Approximate values from a learned model for possibly hypothetical materials

When Gd at the Cd position (Gd_Cd) in Cd7MgO8 [No. 156] is calculated with ML-HSE06 (remark: further charges may be stable; 4f levels left out), the (0/+1) defect level above the top of the valence band is 1.4 eV.